# Machine-learning estimates for real and hypothetical materials

[ML-r²SCAN+rVV10] Pt(111)/single-layer h-BN: unrelaxed interfacial cleavage energy = 0.49 J m⁻²